Estimated by a model fitted to DFT

Within ML-r²SCAN+rVV10, cubic Ni(110) grown on cubic CoGa(110) is found to have an ideal work of separation of 3.76 J/m^2. I4/mmm NbPd3(112) on I4/m Ti5Te4(100) was studied in ML-r²SCAN+rVV10, where its ideal work of separation equals 1.51 J/m^2.